Formula	Symmetry	Case	Method	Remark	Result
La0.5Bi0.5Al0.5Sc0.5O3/Ba0.5Sr0.5HfO3 heterostructure on BiInO3(001)	-	-	an ML model of a dielectric-dependent hybrid + SOC	this method failed a lab check	band offset CBM(Ba0.5Sr0.5HfO3) − CBM(La0.5Bi0.5Al0.5Sc0.5O3) 1.22 eV
Ag1 Ru2 Ta1 (111) surface	No. 225	-	ML-DFT (PBEsol)	-	E_surf 2.32 J m⁻²
Au3 La1 Pd2	No. 191	-	ML-DFT (r2SCAN)	-	bulk modulus B_0 132 GPa
PtZn gate on Al2O3	-	-	ML-DFT (r2SCAN)	a learned potential made the glass	rigid work of separation 1.25 J m⁻²
Ba0.5Pb0.5HfO3/SrZrO3 heterostructure on Sr0.5Pb0.5HfO3(001)	-	-	an ML model of a dielectric-dependent hybrid + SOC	this method failed a lab check	band offset VBM(Ba0.5Pb0.5HfO3) − VBM(SrZrO3) 0.88 eV
Cu1 Sr2 Zn1	No. 160	-	ML-DFT (r2SCAN)	without LO-TO splitting	highest phonon wavenumber at q = 0 (without LO–TO splitting) 183 cm⁻¹
B9 Lu5 O21	No. 13	oxygen self-interstitial	ML-r2SCAN with HSE06 band edges	further charges may be stable	(+/0) level relative to the valence band maximum 0.87 eV
Si–Ba–Sr–O glass (15.6 at.% Si, 14.8 at.% Ba, 11.8 at.% Sr and 57.8 at.% O)	-	-	ML-DFT (r2SCAN)	a learned potential made the glass	total dielectric constant (electronic + ionic) 11.7
GaAs0.4375P0.5625/In0.375Al0.625As0.25P0.75 on GaP(001)	-	-	ML-HSE06 + SOC	this method failed a lab check	band offset VBM(GaAs0.4375P0.5625) − VBM(In0.375Al0.625As0.25P0.75) 0.32 eV
F4 Tl2 Zn1	No. 139	-	ML-hybrid DFT (HSE06)	-	estimated electronic band gap 4.51 eV
Pt(001) on Ti-ended Ti3SiC2(0001) (312 MAX structure)	-	-	ML-r2SCAN+rVV10	this method failed a lab check	work of separation 6.36 J m⁻²
GaSe (0001) (P6_3/mmc)/CaNb2O4 (011) (Pbcm) stack	-	-	ML-r2SCAN+rVV10 with HSE06 band edges	-	band offset VBM(GaSe) − VBM(CaNb2O4) -1.06 eV